Approximate values from a learned model for materials that may not exist:

ML-r²SCAN+U run on RbCu3Ni3Sc(P2O7)4 (P2) finished: shear modulus G = 50 GPa
ML-r²SCAN with hybrid band edges run on Ta0.8Y0.2O2.3 on top of 1L MoS2 (remark: a learned potential made the glass; this method failed a lab check) finished: electron barrier from the semiconductor into the insulator = 1.45 eV
ML-r²SCAN+U run on SnCaBaO4 (Pm, No. 6), neutral vacancy on the Sn sublattice, μ_Sn at the Sn-rich limit finished: defect formation enthalpy ΔH_f = 9.68 eV
ML-HSE06+D3 run on Pd7CdS16O40 (P-1, No. 2) finished: estimated E_gap = 2.75 eV
ML-r²SCAN and r²SCAN+rVV10 run on CaH4P2O6 (P-1, No. 2) finished: ε(0) = 5.35
ML-r²SCAN and r²SCAN+rVV10 run on VPbCsSe4 (Imm2, No. 44) finished: ε(0) = 15.6
ML-DFT-r2SCAN run on ZrNb3C4 (Pmma) finished: plasma frequency ω_p = 5.00 eV
ML-RPBE run on Pd2MgBaO6 (P-31m, No. 162), (10-11) slab finished: E_ads(S) from RPBE = -0.31 eV
ML-DFT-r2SCAN run on cobalt-hafnium-phosphorus metallic glass (73 at.% Co, 8 at.% Hf and 19 at.% P) (remark: a learned potential made the glass; the modulus is about 15% above a fully relaxed glass's) finished: Young's modulus E = 165 GPa
ML-DFT-r2SCAN run on a-Si-Al-Sc-O (cation ratio Si:Al:Sc = 45:43:12) (remark: a learned potential made the glass) finished: ΔE_form = -3.08 eV per atom
an ML model of a dielectric-dependent hybrid with spin–orbit coupling run on BaTiO3/BiGa0.5Y0.5O3 heterostructure, pseudomorphic on AgNbO3(001) (remark: this method failed a lab check) finished: electron barrier from the first layer into the second layer = 1.22 eV
an ML model of a learned potential run on amorphous Ge26As16Se58 finished: dens. = 4.18 g/cm³
ML-r²SCAN+rVV10 run on Al5C3N(0001)/NdSF(001) junction (remark: this method failed a lab check) finished: interface separation energy = 0.57 J/m²
ML-DFT-HSE06 run on amorphous selenium-sulfur (71 at.% Se and 29 at.% S) (remark: a learned potential made the glass) finished: estimated gap without tail states = 2.49 eV
ML-r²SCAN with HSE06 band edges run on Ag2BaS2 (Pnma, No. 62), vacancy on the S sublattice (remark: further charges may be stable) finished: ε(+/0) − E_v = 0.65 eV
ML-r²SCAN+rVV10 run on a-Zn-W-Si-O (cation ratio Zn:W:Si = 74:18:8) (remark: a learned potential made the glass) finished: per-atom formation energy = -1.91 eV per atom
ML-DFT-r2SCAN run on Mg2B5 (C2/m, No. 12) finished: bulk modulus B_0 = 145 GPa
ML-DFT-r2SCAN run on Co3Hf2GdGeB (Cm, No. 8), (31-1) slab finished: E_surf = 1.95 J/m²
ML-r²SCAN+rVV10 run on tetragonal zirconia-type HfO2(001) covered by Tl(0001) (remark: this method failed a lab check) finished: work of interfacial separation per unit area = 0.43 J/m²
ML-r²SCAN+rVV10 with HSE06 band edges run on Nb2S9 (P-1, No. 2), F substitutional on S, at the defect's most favorable μ limit (remark: further charges may be stable) finished: ΔH_f (E_F = E_VBM + E_g/2) = 0.33 eV
ML-r²SCAN+U run on Np3GdK4O12 (C2/m, No. 12) finished: shear modulus G = 47.6 GPa
ML-DFT-r2SCAN run on Fe6TaGe5 (Cmmm, No. 65) finished: plasma frequency ω_p = 2.11 eV
ML-r²SCAN+rVV10 run on C9H11AlO4 (P-1, No. 2) finished: effective mass (holes) = 8.0 m_e
ML-DFT-r2SCAN run on C3H2CuN7 (P21/c) finished: lattice contribution to the thermal conductivity at 300 K (directional average, single isotope per element, r2SCAN + BTE) = 1.48 W/m-K